Surrogate-model predictions

orthorhombic Ti9Se2(100) grown on cubic Fe(110) by ML-r²SCAN+rVV10 → ideal work of separation (W_sep) 4.6 J m-2
CsCl-type TiTc(110) grown on tetragonal Pd4Se(001) by ML-r²SCAN+rVV10 → ideal work of separation (W_sep) 4.5 J m-2
orthorhombic Zr3AlN(021) grown on orthorhombic CsO(011) by ML-r²SCAN+rVV10 (remark: this method failed a lab check: work of separation) → ideal work of separation (W_sep) 0.5 J m-2
TiO2(112) (I4_1/amd) grown on tetragonal ZnSiAs2(100) by ML-r²SCAN+rVV10 → ideal work of separation (W_sep) 0.6 J m-2
cubic ZrMo2(111) grown on tetragonal WSi2(001) by ML-r²SCAN+rVV10 → ideal work of separation (W_sep) 4.8 J m-2
cubic Rb2S(110) grown on tetragonal MnF2(100) by ML-r²SCAN+rVV10 → ideal work of separation (W_sep) 0.7 J m-2
monoclinic MoO2(010) grown on NaCl-type TbAs(100) by ML-r²SCAN+rVV10 → ideal work of separation (W_sep) 1.2 J m-2
tetragonal CuAu(001) grown on hexagonal AuSn(10-10) by ML-r²SCAN+rVV10 → ideal work of separation (W_sep) 2.2 J m-2
Al(001) bonded to rhombohedral perovskite-type LaAlO3(10−10) by ML-r²SCAN+rVV10 (remark: this method failed a lab check: a work of adhesion's change between two substrates) → separation work 1 J m-2
NaCl-type InTe(100) grown on hexagonal LiO(10-12) by ML-r²SCAN+rVV10 (remark: this method failed a lab check: work of separation) → ideal work of separation (W_sep) 0.9 J m-2
Sr(001) on O-ended PtCoO2(0001) (delafossite structure) by ML-r²SCAN+rVV10 (remark: this method has passed no lab check, and failed one on pairs that react) → separation work 4.4 J m-2
trigonal IrGe4(10-11) grown on trigonal SnS2(0001) by ML-r²SCAN+rVV10 (remark: this method failed a lab check: work of separation) → ideal work of separation (W_sep) 0.4 J m-2